Values estimated by a neural network for materials that may not exist (not simulated directly):

[ML-r²SCAN] Sc3NbRu4 (I4/mmm): reflectivity (450 nm) = 49.9 %